| Formula | Symmetry | System | Method | Remark | Formation energy at the VBM for charge state 0 [eV] |
|---|---|---|---|---|---|
| NaGa3Te5 | R32, #155 | tellurium monovacancy, growth conditions most conducive to defect formation | ML-r²SCAN with HSE06 band edges | further charges may be stable | 1.49 |
| LiScSeS | R3m, #160 | sulfur monovacancy, growth conditions most conducive to defect formation | ML-r²SCAN with HSE06 band edges | further charges may be stable | 1.62 |